Estimated by a model fitted to DFT

ML-estimated HSE06 gives the Ge_Ti substitutional defect and a single Cu atom replacing Ti on neighbouring sites in anatase (TiO2) a binding energy (positive if they attract) (Cu_Ti(-3) + Ge_Ti(0) → Cu_Ti–Ge_Ti(-3)) of 0.13 eV.
estimated HSE06 predicts that the 1NN complex of the In_Hf substitutional defect with interstitial O in monoclinic HfO2 (space group P21/c) (remark: shallow levels aren't counted) has a +1/0 level, VBM-referenced of 1.25 eV.
ML-estimated HSE06 gives Sc on Si's site next to Sr on Si's site in 4H-SiC a binding energy for Sc_Si(-1) + Sr_Si(-1) → Sc_Si–Sr_Si(-2) of -0.16 eV.
ML-predicted HSE06 gives S on the O sublattice in the first coordination shell of the Al-on-Si substitution in hafnon (HfSiO4) an energy gain upon Al_Si(-1) + S_O(+4) → Al_Si–S_O(+3) of 2.71 eV.
surrogate r2SCAN predicts that the W interstitial in charge state +2 in InGaAs2 (ordered zinc-blende) has a diffusion barrier of 1.01 eV.
estimated HSE06 predicts that a single Mn interstitial as a nearest neighbour of the Mg-on-Ge substitution in α-quartz GeO2 (space group P3121) has a binding energy (positive if they attract) (Mg_Ge(-1) + Mn_i(+2) → Mg_Ge–Mn_i(+1)) of 3.34 eV.
ML-estimated HSE06 gives a complex of gallium replacing a silicon atom and palladium on the silicon site in diamond cubic Si a binding energy with pair and constituents neutral of 1.16 eV.
ML-estimated HSE06 predicts that Cr at an interstitial site as a nearest neighbour of one F atom in place of a host O atom in β-Ga2O3 has a binding energy for E_F pinned at the conduction band's bottom of 0.17 eV.
estimated HSE06 predicts that Fe replacing a B atom paired with Sn at a B site in bulk hexagonal BN (remark: shallow levels aren't counted) has a location of ε(-1/-2) above the valence band edge of 4.3 eV.
ML-HSE06 predicts that Ga migration by the interstitial mechanism in LiTaO3 (space group R3c) (rhombohedral, charge +3) has a rate-limiting migration barrier of 1.99 eV.
ML-predicted HSE06 predicts that a complex of substitutional As on the C sublattice and Re replacing a C atom in diamond has a binding energy of the complex formed via As_C(+1) + Re_C(+2) → As_C–Re_C(+3) of -2.3 eV.
ML-predicted HSE06 predicts that substitutional aluminum on the gallium sublattice next to substitutional copper on the gallium sublattice in wurtzite GaN has a neutral complex dissociation energy of 0.04 eV.
ML-predicted HSE06 predicts that the nearest-neighbour pair of the Na interstitial and an extra H atom between lattice sites in alpha-Al2O3 (space group R-3c) (remark: shallow levels aren't counted) has a transition level above valence band (0/-2) of 8.07 eV.
ML-estimated HSE06 gives oxygen substituting for silicon next to a C_i interstitial in SiGe, ordered as zinc blende (the real alloy is random) (remark: shallow levels aren't counted) a transition level below conduction band (0/-1) of 0.12 eV.
ML-HSE06 gives a nearest-neighbor pair of a Na_i interstitial and a K_i interstitial in α-quartz SiO2 a binding energy (positive if they attract) (Fermi level at the conduction band's bottom) of -0.07 eV.
ML-estimated HSE06 gives the As_Zr-Ga_Zr pair in monoclinic ZrO2 (space group P21/c) a neutral-state association energy of 3.21 eV.
ML-predicted r2SCAN gives diffusing Pd interstitials [+1] in Si3N4 (β-phase) a hopping barrier for long-range diffusion of 0.22 eV.
ML-predicted r2SCAN gives diffusing He interstitials, q = 0 in zinc-blende CdTe a migration energy of 0.56 eV.
surrogate HSE06 gives the Ga_i defect paired with the Hf-on-Ga substitution at nearest-neighbour distance in zinc-blende GaSb a binding energy (positive if they attract) (Hf_Ga(+1) + Ga_i(+1) + 2 e⁻ → Hf_Ga–Ga_i(0)) of 0.41 eV.
ML-predicted HSE06 predicts that a nearest-neighbor pair of interstitial Zr and La replacing a Hf atom in HfZrO4 (space group Pc) (an ordered alloy) (remark: shallow levels aren't counted) has a transition level above valence band (+1/0) of 4.43 eV.
surrogate HSE06 predicts that a complex of Zn in place of one Sn atom and an extra, interstitial Be atom in tetragonal rutile SnO2 has an energy lowering upon pairing, Zn_Sn(-1) + Be_i(+2) → Zn_Sn–Be_i(+1) of 1.87 eV.
ML-predicted HSE06 predicts that As on Y's site next to B on Y's site in cubic Y2O3 has a fixed-charge binding energy (q = -4) of 0.8 eV.
ML-predicted HSE06 gives the +2 state of S_i in ZrSiO4 (zircon-type) a hopping barrier for long-range diffusion of 1.37 eV.
ML-estimated HSE06 predicts that N on O's site next to Zn on Sc's site in cubic Sc2O3 (remark: shallow levels aren't counted) has a transition level above valence band (+1/0) of 2.38 eV.